Estimates for ideal, clean interfaces

Calculations on monoclinic MoO₂(010)/palmierite-type Sr₃V₂O₈(0001) with ML-r2SCAN+rVV10 (remark: this method failed a lab check: work of separation) yield an ideal work of separation (W_sep) of 0.89 J/m2.
With ML-r2SCAN+rVV10, we obtain for hexagonal Hf(0001)/monoclinic TaAs₂(10-1) an ideal work of separation (W_sep) of 3.14 J/m2.
With ML-r2SCAN+rVV10, we obtain for orthorhombic Pd₃Te₂(110)/cubic ThO₂(111) (remark: this method failed a lab check: work of separation) an ideal work of separation (W_sep) of 0.72 J/m2.
With ML-r2SCAN+rVV10, we obtain for hexagonal BaAg₅(10-10)/fcc Cu(111) an ideal work of separation (W_sep) of 2.17 J/m2.
Calculations on hexagonal TaB₂(10-12)/cubic LaPd₃(110) with ML-r2SCAN+rVV10 yield an ideal work of separation (W_sep) of 3.52 J/m2.
With ML-r2SCAN+rVV10, we obtain for Im-3m V(110) on Fd-3m ZnFe2O4(110) (remark: this method failed a lab check: work of separation) an ideal work of separation (W_sep) of 3.71 J/m2.
With ML-r2SCAN+rVV10, we obtain for cubic YZn(110)/half-Heusler TaRuSb(110) (remark: this method failed a lab check: work of separation) an ideal work of separation (W_sep) of 2.95 J/m2.
With ML-r2SCAN+rVV10, we obtain for antifluorite Ir₂P(111)/fcc Cu(100) an ideal work of separation (W_sep) of 3.16 J/m2.